Machine-learning estimates, not calculations

* fluorite CaF2, nearest-neighbour configuration of a single Y atom replacing Ca and substitutional N on the F site: estimated HSE06 (remark: shallow levels aren't counted) ε(+3/+2) measured down from the conduction band edge 7.82 eV
* zinc-blende GaAs, extra, interstitial Mn atom beside P substituting for Ga: ML-predicted HSE06 (remark: shallow levels aren't counted) transition level below conduction band (+1/0) 0.37 eV
* cubic Y2O3 (space group Ia-3), substitutional Ba on the Y sublattice beside Ba replacing an Y atom: ML-HSE06 (remark: shallow levels aren't counted) E_C − ε(0/-1) 4.58 eV
* α-Al2O3, substitutional Sc on the Al site as a nearest neighbour of Si substituting for Al: ML-estimated HSE06 (remark: shallow levels aren't counted) -1/-3 thermodynamic level below the CBM 0.36 eV